Rough figures, taken from calculations and perturbed at random

The interstitial Br atom in charge state +1 in SiGe (space group F-43m) (ordered zinc-blende) was studied in approximate HSE06 (remark: At the highest saddle the closed shell isn't the lowest electronic state), where its long-range migration barrier (in all three dimensions) equals 1.8 eV.